Al4Sb3As (I-42m)
functional: ML-r2SCAN+rVV10
effective mass of electrons: 0.30 m₀

(Gd,Nb)O_x-inserted amorphous SiO2/HfO2 (inserted cations: 50% Gd, 50% Nb)
functional: ML-DFT-r2SCAN
remark: a learned potential made the glass; this method failed a lab check; the HfO2 is largely crystalline
threshold voltage shift: -0.208 V

nickel-cobalt-silicon-boron glass (53 at.% Ni, 14 at.% Co, 14 at.% Si and 19 at.% B)
functional: ML-DFT-r2SCAN
remark: a learned potential made the glass
mass density ρ_m: 7.71 g/cc

tetragonal Ba2Ge7Se10 (I4/mmm)
functional: ML-DFT-r2SCAN
bulk elastic modulus: 35.5 GPa